A fitted model's guesses for materials that may not exist

TaN(100)/1L α-In2Se3 (tetrahedral In down) junction; ML-r2SCAN+rVV10 with HSE06 band edges (remark: this method failed a lab check); n-type SBH: 0.15 eV
Y(0001)/1L arsenene junction; ML-r2SCAN+rVV10 with HSE06 band edges (remark: this method failed a lab check); n-type SBH: 1.11 eV
monolayer h-BN on TiN(100); ML-r2SCAN+rVV10 with HSE06 band edges (remark: this method failed a lab check); n-type SBH: 1.30 eV
Tl(0001)/1L WS2 junction; ML-r2SCAN+rVV10 with HSE06 band edges (remark: this method failed a lab check); n-type SBH: 0.28 eV
Zr(0001)/1L HfSe2 junction; ML-r2SCAN+rVV10 with HSE06 band edges (remark: this method failed a lab check); n-type SBH: 0.23 eV
Ti2CCl2/1L GaS junction; ML-r2SCAN+rVV10 with HSE06 band edges (remark: this method failed a lab check); n-type SBH: 1.10 eV
Ru(11-20)/1L phosphorene junction; ML-r2SCAN+rVV10 with HSE06 band edges (remark: this method failed a lab check); n-type SBH: 0.68 eV
RuAl(110)/1L GaTe junction; ML-r2SCAN+rVV10 with HSE06 band edges (remark: this method failed a lab check); n-type SBH: 0.79 eV
Ti2CCl2/1L ZrSe2 junction; ML-r2SCAN+rVV10 with HSE06 band edges (remark: this method failed a lab check); n-type SBH: 0.23 eV
Pb(111)/1L Sb2Te3 junction; ML-r2SCAN+rVV10 with HSE06 band edges (remark: this method failed a lab check); n-type SBH: -0.25 eV
Os(0001)/1L antimonene junction; ML-r2SCAN+rVV10 with HSE06 band edges (remark: this method failed a lab check); n-type SBH: 0.92 eV
Al(100)/1L Bi2Se3 junction; ML-r2SCAN+rVV10 with HSE06 band edges (remark: this method failed a lab check); n-type SBH: -0.80 eV
ZrSiS/1L PtTe2 junction; ML-r2SCAN+rVV10 with HSE06 band edges (remark: this method failed a lab check); n-type SBH: 0.85 eV
TiSe2/1L PtSe2 junction; ML-r2SCAN+rVV10 with HSE06 band edges (remark: this method failed a lab check); n-type SBH: 1.24 eV
WSi2(110)/1L MoS2 junction; ML-r2SCAN+rVV10 with HSE06 band edges (remark: this method failed a lab check); n-type SBH: 0.50 eV
Mo(100)/1L SnSe2 junction; ML-r2SCAN+rVV10 with HSE06 band edges (remark: this method failed a lab check); n-type SBH: 0.29 eV